Rh (001)–ε-TaN-structured TaN (11−20) interface; ML-r2SCAN+rVV10 (remark: this method failed a lab check); work of separation W_sep: 3.38 J/m2